Surrogate-model predictions

an orthorhombic CaAg(010)/cubic GaAs(111)B junction was studied in ML-r2SCAN+rVV10 (remark: this method failed a lab check: work of separation), where its work of separation equals 1.69 J/m².
Within ML-r2SCAN+rVV10, Cmcm ScSi(010) on Pm-3m YAg(110) is found to have a work of separation of 1.94 J/m².